Calculated results with some random noise added

compound, system, method, remark, pair binding energy for a Fermi level at the host's own trapped hole's level [eV]
monoclinic HfO2, substitutional Nb on the Hf site paired with Mg occupying one Hf site at nearest-neighbour distance, approximate HSE06, the host may rearrange around Mg_Hf–Nb_Hf(+1); the host may rearrange around Mg_Hf(+2), -0.51